Q: What does ML-r²SCAN give for MgCu2P in P21/c, #14?
A: The estimated band gap is 0.0 eV.